{"formula": "ZnB2Te3Se", "sg": "P1", "xc": "ML-r²SCAN+rVV10 shifted to the HSE06 gap", "Δn(589 nm)": 0.209}
{"formula": "AgPd3Sr2Si4", "sg": "P-4m2", "xc": "ML-r2SCAN", "intensity reflection coefficient at 550 nm [%]": 65.4}